Learned estimates of DFT results for possibly hypothetical materials.

We ran ML-r²SCAN on Ba2Hf3S6 [P4/mmm, #123] and found that its ρλ product along the best axis is 22.6 ×10⁻¹⁶ Ω m².
When LiGeSbF6 [P3] is calculated with ML-r²SCAN+rVV10, the vib. free energy (298 K) is 3 meV atom⁻¹.
When TlVSe2(TeSe3) [P212121] is calculated with ML-r²SCAN, the effective longitudinal optical phonon frequency is 12.0 meV.
When Cs2CaH4 [I4/mmm, #139] is calculated with ML-r²SCAN, the polaronic electron mass is 1.14 m₀.